Estimates from a network trained on simulations for real and hypothetical materials (not calculations):

We ran ML-r2SCAN+U and HSE06 on monoclinic NaLaCoMoO₆ (No. 4) and found that its ionic contribution to the dielectric constant is 18.1.